Estimated by a model fitted to DFT

[ML-r2SCAN+rVV10] film of HoRh(110) [Pm-3m] on iron(110) [Im-3m]: interface separation energy = 3.46 J/m²
[ML-r2SCAN+rVV10] film of lithium niobate (11-20) [R3c] on CaMg2Bi2(10-11) [P-3m1]: interface separation energy = 0.99 J/m²
[ML-r2SCAN+rVV10] film of FeNi3(111) [Pm-3m] on iridium monosilicide (101) [Pnma]: interface separation energy = 4.11 J/m²
[ML-r2SCAN+rVV10] Pnma PtSi(011) on P21/c Ag2SiS3(10-1) (remark: this method failed a lab check: work of separation): interface separation energy = 0.81 J/m²
[ML-r2SCAN+rVV10] film of LaRh2(110) [Fd-3m] on lanthanum tristannide (110) [Pm-3m]: interface separation energy = 2.78 J/m²
[ML-r2SCAN+rVV10] film of palladium monotelluride (10-10) [P63/mmc] on barium trisulfide (100) [P-421m] (remark: this method failed a lab check: work of separation): interface separation energy = 0.38 J/m²
[ML-r2SCAN+rVV10] film of tantalum carbide (100) [Fm-3m] on BaMg2As2(0001) [P-3m1] (remark: this method failed a lab check: work of separation): interface separation energy = 0.94 J/m²
[ML-r2SCAN+rVV10] film of cobalt(0001) [P63/mmc] on tungsten ditelluride (001) [Pmn21]: interface separation energy = 1.14 J/m²
[ML-r2SCAN+rVV10] rhodium(001)/litharge-type tin monoxide (001) interface (remark: this method failed a lab check: a work of adhesion's change between two substrates): work of interfacial separation per unit area = 2.38 J/m²
[ML-r2SCAN+rVV10] film of VTc(111) [Pm-3m] on rubidium oxide (111) [Fm-3m] (remark: this method failed a lab check: work of separation): interface separation energy = 0.58 J/m²
[ML-r2SCAN+rVV10] film of CuAu(001) [P4/mmm] on lithium(100) [Im-3m]: interface separation energy = 2.42 J/m²
[ML-r2SCAN+rVV10] film of potassium hydride (100) [Fm-3m] on tellurium(10-10) [P3121]: interface separation energy = 0.29 J/m²